Surrogate-model predictions

| crystal | space group | system | method | remark | thermodynamic charge transition level (+2/+1) from the valence band [eV] |
|---|---|---|---|---|---|
| wurtzite ZnO | P63mc | complex of the Mo_Zn substitutional defect and an extra Ni atom between lattice sites at nearest-neighbour separation | ML-estimated HSE06 | shallow levels aren't counted | 1.87 |